* AgAl<sub>2</sub>InSeTe<sub>3</sub> (space group P2<sub>1</sub>/c): ML-r2SCAN and r2SCAN+rVV10 ε<sub>s</sub> 11.4